compound, theory, remark, valence offset (film less substrate) [eV]
rhombohedral RbLaO2(10-14) grown on cubic germanium(111), ML-r2SCAN+rVV10 with HSE06 band edges, -, -2.6
R-3 ZnPdF6(01-12) on Cmc21 Zn2PN3(100), ML-r2SCAN+rVV10 with HSE06 band edges, -, -2.6
cubic cesium hydride (110) grown on tetragonal tristrontium silicate (101), ML-r2SCAN+rVV10 with HSE06 band edges, -, 1.0
trigonal silica(10-10) grown on marcasite-type osmium diantimonide (010), ML-r2SCAN+rVV10 with HSE06 band edges, -, -3.5
tetragonal tungsten trioxide (001) grown on bixbyite lutetium oxide (100), ML-r2SCAN+rVV10 with HSE06 band edges, -, -0.6
P41212 SiO2(001) on Ia-3d Y3Al5O12(110), ML-r2SCAN+rVV10 with HSE06 band edges, -, -0.9
rhombohedral RbErS2(0001) grown on cubic silver oxide (100), ML-r2SCAN+rVV10 with HSE06 band edges, 4f levels left out, 0.4
distorted antiperovskite Ca3AsN(100) grown on orthorhombic LiC(112), ML-r2SCAN+rVV10 with HSE06 band edges, -, 3.7
cubic indium antimonide (100) grown on tetragonal AlInAs2(100) [zincblende (110)], ML-r2SCAN+rVV10 with HSE06 band edges, -, 0.6
cubic cadmium selenide (110) grown on distorted antiperovskite Ca3AsN(110), ML-r2SCAN+rVV10 with HSE06 band edges, -, -1.5
Pmc21 AlGaN2(010) [wurtzite (10-10)] on Pa-3 PtAs2(110), ML-r2SCAN+rVV10 with HSE06 band edges, -, -1.8
cubic potassium chloride (100) grown on tetragonal Sr4P2O(101), ML-r2SCAN+rVV10 with HSE06 band edges, -, -4.4